Estimated by a model fitted to DFT

At the ML-predicted HSE level, the Si-Cd pair (Si_Hf–Cd_Hf) in ferroelectric orthorhombic HfO2 (remark: shallow levels aren't counted) shows a (-1/-2) thermodynamic transition level above the valence band edge of 1.41 eV. At the ML-estimated HSE level, the H-Nb pair (H_i–Nb_Si) in 4H-SiC (remark: shallow levels aren't counted) shows a (-1/-2) thermodynamic transition level above the valence band edge of 3.06 eV.